Surrogate-model predictions

Formula; Symmetry; System; Theory; Remark; Result
monoclinic ZrO2; P21/c; Al at a site normally held by Zr as a nearest neighbour of an extra N atom between lattice sites; ML-predicted HSE06; -; pair binding energy for a Fermi level at the host's own trapped hole's level 2.26 eV
beta-Si3N4; -; Mn_Si substitutional defect with the Sc-on-Si substitution as its nearest neighbour; ML-predicted HSE06; -; binding energy (positive if they attract) (Mn_Si(-2) + Sc_Si(-1) → Mn_Si–Sc_Si(-3)) -1.07 eV
zinc-blende SiGe; F-43m; Re substituting for Si and Sb on the Si sublattice side by side, an ordered alloy; ML-estimated HSE06; shallow levels aren't counted; transition level above valence band (+2/+1) 0.36 eV
Hf0.5Zr0.5O2 in hafnia's polar orthorhombic form, with Hf and Zr in alternate (001) planes; -; Sc occupying one Hf site in the first coordination shell of the Cu_Zr substitutional defect; ML-estimated HSE06; -; binding energy (positive if they attract) (Cu_Zr(-2) + Sc_Hf(-1) → Cu_Zr–Sc_Hf(-3)) -0.09 eV
B4 ZnO; -; substitutional silver on the zinc sublattice next to a missing oxygen atom; ML-estimated HSE06; -; binding energy (attraction positive) for Ag_Zn(0) + v_O(+2) → Ag_Zn–v_O(+2) 0.74 eV
alpha-CaF2; -; 1NN complex of a single F vacancy with substitutional Y on the Ca site; ML-predicted HSE06; -; reaction energy gain for Y_Ca(+1) + v_F(+1) → Y_Ca–v_F(+2) -0.63 eV
CuAu-type InGaAs2; -; Mo on the Ga sublattice as a nearest neighbour of Fe substituting for Ga, an ordered alloy; surrogate HSE06; -; energy lowering upon pairing, Fe_Ga(0) + Mo_Ga(+1) → Fe_Ga–Mo_Ga(+1) 0.05 eV
rutile GeO2; P42/mnm; Te on O's site next to Zr on Ge's site; surrogate HSE06; -; energy gain upon Te_O(+2) + Zr_Ge(0) → Te_O–Zr_Ge(+2) 0.38 eV
tetragonal SrTiO3; I4/mcm; Fe_Ti-La_Ti pair; surrogate HSE06; -; binding energy of the 0 complex 0.14 eV
diamond cubic Si; Fd-3m; complex of the Na interstitial and an extra Cr atom between lattice sites at nearest-neighbour separation; ML-predicted HSE06; -; defect-pair binding energy for Cr_i(0) + Na_i(+1) → Cr_i–Na_i(+1) 0.3 eV
cubic BAs; -; calcium atom occupying a boron site next to a Ti_B substitution; estimated HSE06; shallow levels aren't counted; transition level for +1/0 relative to the VBM 0.22 eV
La2O3; P-3m1; mobile interstitial C carrying total charge +2, hexagonal; ML-estimated r2SCAN; -; migration barrier 1.54 eV
C; Fd-3m; migration of interstitial aluminum, diamond-cubic, charge -1; surrogate r2SCAN; -; energy barrier for diffusion (excluding formation) 3.47 eV
monoclinic HfO2; -; Ti on Hf's site next to interstitial H; ML-estimated HSE06; -; binding energy (positive if they attract) (Ti_Hf(0) + H_i(+1) → Ti_Hf–H_i(+1)) 0.2 eV
rhombohedral LaAlO3; -; complex of Ga substituting for La and an extra, interstitial H atom; ML-HSE06; -; complex binding energy, Ga_La(0) + H_i(+1) → Ga_La–H_i(+1) 0.85 eV
wurtzite AlN; -; Ta_Al substitutional defect and substitutional B on the Al site side by side; ML-HSE06; -; binding energy (positive if they attract) (B_Al(0) + Ta_Al(-1) → B_Al–Ta_Al(-1)) 0.73 eV
c-In2O3; -; Mo replacing an In atom paired with interstitial Cu; ML-estimated HSE06; -; binding energy, neutral complex from neutral partners 0.12 eV
zinc-blende GaP; F-43m; Sr on Ga's site next to Zr on Ga's site; ML-HSE06; shallow levels aren't counted; transition level above valence band (0/-1) 2.17 eV
cuprite Cu2O; -; Ge_Cu substitution next to interstitial N; ML-estimated HSE06; -; binding energy in the neutral charge state 1.65 eV
zinc-blende AlAs; -; In occupying one Al site adjacent to an extra Fe atom between lattice sites; estimated HSE06; -; complex binding energy with E_F at the valence band's top 0.07 eV
anatase TiO2; -; interstitially diffusing Co in the +1 charge state; ML-r2SCAN; -; long-range migration barrier 0.85 eV
InGaZnO4; P2/m; Co_i-F_i pair, an ordered alloy; ML-HSE06; shallow levels aren't counted; E_C − ε(+2/+1) 2.28 eV
4H-SiC; -; Ga on Si's site next to interstitial Si; estimated HSE06; -; energy gain upon Ga_Si(-1) + Si_i(+2) → Ga_Si–Si_i(+1) 1.4 eV
wurtzite GaN; -; Ni interstitial carrying total charge +1; estimated r2SCAN; -; migration energy 0.88 eV